{"formula": "Mn3CoRe5Pd2W4", "sg": "Pmmm", "xc": "ML-r²SCAN", "ρλ [×10⁻¹⁶ Ω m²]": 15.9}
{"formula": "rhombohedral Sc2Zn16Sn", "sg": "R3m", "xc": "ML-r²SCAN", "ρλ [×10⁻¹⁶ Ω m²]": 20.3}
{"formula": "cubic VRu4Rh", "sg": "F-43m", "xc": "ML-r²SCAN", "ρλ [×10⁻¹⁶ Ω m²]": 7.1}
{"formula": "orthorhombic La3Ir2Ge2", "sg": "Cmcm", "xc": "ML-r²SCAN", "ρλ [×10⁻¹⁶ Ω m²]": 28.9}
{"formula": "triclinic Cr3Rh3S8", "sg": "P-1", "xc": "ML-r²SCAN", "ρλ [×10⁻¹⁶ Ω m²]": 61.6}
{"formula": "cubic Y6ScTe8", "sg": "Fm-3m", "xc": "ML-r²SCAN", "ρλ [×10⁻¹⁶ Ω m²]": 23.4}
{"formula": "cubic Tb3Ni6Ga2", "sg": "Im-3m", "xc": "ML-r²SCAN", "ρλ [×10⁻¹⁶ Ω m²]": 26.0}
{"formula": "Ni6Pr3Ge", "sg": "P21/m", "xc": "ML-r²SCAN", "ρλ [×10⁻¹⁶ Ω m²]": 25.8}
{"formula": "trigonal Ca2Pd3PtIn2", "sg": "P3m1", "xc": "ML-r²SCAN", "ρλ [×10⁻¹⁶ Ω m²]": 13.1}
{"formula": "tetragonal FeZnAs", "sg": "P4/nmm", "xc": "ML-r²SCAN", "ρλ [×10⁻¹⁶ Ω m²]": 31.1}
{"formula": "monoclinic Dy2Rh2Ga", "sg": "Cm", "xc": "ML-r²SCAN", "ρλ [×10⁻¹⁶ Ω m²]": 23.2}
{"formula": "tetragonal Rh4ZnIn5", "sg": "P4/mmm", "xc": "ML-r²SCAN", "ρλ [×10⁻¹⁶ Ω m²]": 16.0}
{"formula": "monoclinic BaSrZrPd", "sg": "Pm", "xc": "ML-r²SCAN", "ρλ [×10⁻¹⁶ Ω m²]": 44.6}
{"formula": "tetragonal Cu4AgTa", "sg": "I4122", "xc": "ML-r²SCAN", "ρλ [×10⁻¹⁶ Ω m²]": 15.9}
{"formula": "hexagonal TaNiRh", "sg": "P63/mmc", "xc": "ML-r²SCAN", "ρλ [×10⁻¹⁶ Ω m²]": 30.1}
{"formula": "tetragonal SrPd2GaAl", "sg": "P4/nmm", "xc": "ML-r²SCAN", "ρλ [×10⁻¹⁶ Ω m²]": 12.5}
{"formula": "tetragonal Ca2Mg2RuRh", "sg": "I-4m2", "xc": "ML-r²SCAN", "ρλ [×10⁻¹⁶ Ω m²]": 18.7}
{"formula": "HfZrCu10", "sg": "Pmmm", "xc": "ML-r²SCAN", "ρλ [×10⁻¹⁶ Ω m²]": 10.6}
{"formula": "hexagonal HoRhBi", "sg": "P-62m", "xc": "ML-r²SCAN", "ρλ [×10⁻¹⁶ Ω m²]": 29.2}
{"formula": "orthorhombic Mg2Pt5In", "sg": "Pbam", "xc": "ML-r²SCAN", "ρλ [×10⁻¹⁶ Ω m²]": 17.5}
{"formula": "orthorhombic La5P4Se", "sg": "Immm", "xc": "ML-r²SCAN+rVV10", "ρλ [×10⁻¹⁶ Ω m²]": 37.4}
{"formula": "orthorhombic Zr2GeAs", "sg": "Cmcm", "xc": "ML-r²SCAN", "ρλ [×10⁻¹⁶ Ω m²]": 18.1}
{"formula": "rhombohedral Sc13ZnAg11Sn2Rh2", "sg": "R-3m", "xc": "ML-r²SCAN", "ρλ [×10⁻¹⁶ Ω m²]": 18.1}
{"formula": "tetragonal Cu2RhIn", "sg": "P4/mmm", "xc": "ML-r²SCAN", "ρλ [×10⁻¹⁶ Ω m²]": 15.2}
{"formula": "orthorhombic Ca3Pt8Zn3", "sg": "Immm", "xc": "ML-r²SCAN", "ρλ [×10⁻¹⁶ Ω m²]": 20.8}
{"formula": "cubic LaYAgSn", "sg": "F-43m", "xc": "ML-r²SCAN", "ρλ [×10⁻¹⁶ Ω m²]": 20.6}
{"formula": "tetragonal La2CoTiS5", "sg": "P4mm", "xc": "ML-r²SCAN+rVV10", "ρλ [×10⁻¹⁶ Ω m²]": 94}
{"formula": "monoclinic FrRhBi6", "sg": "C2/m", "xc": "ML-r²SCAN+rVV10", "ρλ [×10⁻¹⁶ Ω m²]": 50.8}
{"formula": "V2InB8Mo8Ru5", "sg": "I4mm", "xc": "ML-r²SCAN", "ρλ [×10⁻¹⁶ Ω m²]": 17.0}
{"formula": "Hf4Ti3In4Pd4Pt", "sg": "I-4", "xc": "ML-r²SCAN", "ρλ [×10⁻¹⁶ Ω m²]": 44.7}
{"formula": "rhombohedral Y6Al4In7Fe2Ag2", "sg": "R-3m", "xc": "ML-r²SCAN", "ρλ [×10⁻¹⁶ Ω m²]": 37.8}
{"formula": "orthorhombic CaIr9Zn2", "sg": "Amm2", "xc": "ML-r²SCAN", "ρλ [×10⁻¹⁶ Ω m²]": 13.4}